Estimated by a model fitted to DFT

tetragonal zirconia, Zn$_\text{i}$ migration, charge state +2 by estimated r2SCAN → migration barrier 1.75 eV
3C-silicon carbide, diffusion of Si-site Cr via Si vacancies, charge state +3 by ML-predicted r2SCAN → migration barrier 5.75 eV